Within ML-r2SCAN, TiFe24Zn7 intermetallic (#8) is found to have a free-carrier plasma frequency of 3.85 eV. Within ML-r2SCAN, InGaAs2(001) contacted by PdSb2 is found to have an interfacial energy σ of 0.83 J/m². Within ML-r2SCAN, ScNb6AgSn8 intermetallic (#59) is found to have a free-carrier plasma frequency of 2.46 eV. Within an ML model of a learned potential, amorphous Ge22Sb5Se14Te59 is found to have a dens. of 5.20 g/cm3. GeWMoS8 (#156) was studied in ML-HSE06, where its ε_∞ equals 8.5. TiS3 monolayer in contact with TiTe2 was studied in ML-r2SCAN+rVV10 with HSE06 band edges (remark: this method failed a lab check), where its E_c − E_F at the interface equals 0.41 eV. Within ML-r2SCAN, Al8Fe3PtRh4 (I4/mmm) is found to have an elastic shear modulus of 107 GPa. Within an ML model of a dielectric-dependent hybrid + SOC, LaAl0.5Sc0.5O3/CaSnO3 on SrZr0.25Ti0.75O3(001) (remark: this method failed a lab check) is found to have a valence band offset (LaAl0.5Sc0.5O3 relative to CaSnO3) of 0.75 eV. Within ML-r2SCAN, the scandium indium sulfide ScIn3S6 (#11) is found to have a high-frequency dielectric constant ε_∞ (r2SCAN) of 8.00. Sc3Hf3TiN8 (R-3m) was studied in ML-r2SCAN, where its formation energy per atom equals -1.97 eV atom⁻¹. AlAs1−xPx (x = 0.625)/Hg0.125Zn0.4375Cd0.0625Mg0.375Se, (001) orientation, at the in-plane lattice constant of GaAs was studied in ML-HSE06 + SOC (remark: this method failed a lab check), where its valence band offset (AlAs0.375P0.625 relative to Hg0.125Zn0.4375Cd0.0625Mg0.375Se) equals 0.33 eV. the cubic LiBr(100)/tetragonal Si3Ge(112) [diamond structure (110)] interface was studied in ML-r2SCAN+rVV10 (remark: this method failed a lab check), where its ideal work of separation equals 0.38 J/m².